Estimated by a model fitted to DFT

| Crystal | Space group | System | Functional | Remark | Result |
|---|---|---|---|---|---|
| wurtzite AlN | - | nearest-neighbor pair of a carbon atom at an interstitial site and substitutional sodium on the aluminum sublattice | ML-estimated HSE06 | shallow levels aren't counted | ε(+2/0) − E_V 1.45 eV |
| diamond-cubic Ge | Fd-3m | nearest-neighbor pair of an O atom at an interstitial site and a S atom occupying a Ge site | estimated HSE06 | shallow levels aren't counted | transition level for +1/0 relative to the VBM 0.3 eV |
| tetragonal SrTiO3 | - | As_Sr substitutional defect adjacent to N on the O sublattice | surrogate HSE06 | shallow levels aren't counted | location of ε(+7/+6) above the valence band edge 1.01 eV |
| HfSiO4 | I4_1/amd, no. 141 | complex of F at the O position and vanadium at an interstitial site | surrogate HSE06 | shallow levels aren't counted | (3+/2+) level relative to the valence band maximum 3.08 eV |
| wurtzite GaN | P63mc | one Mn atom in place of a host Ga atom and La at a site normally held by Ga side by side | surrogate HSE06 | shallow levels aren't counted | ε(0/-1) − E_V 1.84 eV |
| α-quartz SiO2 | - | As_Si-Lu_Si pair | ML-estimated HSE06 | shallow levels aren't counted | thermodynamic 0/-2 level above the valence band 5.3 eV |
| crystalline InGaZnO4, with Ga and Zn ordered in rows | - | Ag on In's site next to O on Zn's site | estimated HSE06 | shallow levels aren't counted | (+2/+1) level measured from the valence band maximum 0.24 eV |
| cubic GaAs | - | arsenic at a gallium site next to an arsenic vacancy | estimated HSE06 | shallow levels aren't counted | energy of the +2/+1 transition above the valence band top 0.16 eV |